crystal & symmetry & case & theory & remark & result \\
\hline
Ba₃Si₂N₄ & C2/c & O_{N} center & ML-r2SCAN+rVV10 with HSE06 band edges & further charges may be stable & (+/0) CTL above the VBM 1.33 eV \\
Hg2As2Se7 & Fdd2 & (010) surface & ML-r2SCAN & - & surface energy per unit area 0.18 J/m² \\